Compound & Symmetry & Method & Plasma frequency [eV] \\
\hline
Ir-Zn compound IrZn & I4$_1$/amd, no. 141 & ML-r²SCAN & 5.33 \\
Ba-Co-Pt compound Ba$_3$CoPt & P2$_1$/c, no. 14 & ML-r²SCAN & 1.33 \\
Pd2Te5Mg4 & P2/m & ML-r²SCAN & 2.73 \\
lithium ruthenium germanide (LiRuGe) & Cmcm, no. 63 & ML-r²SCAN & 4.48 \\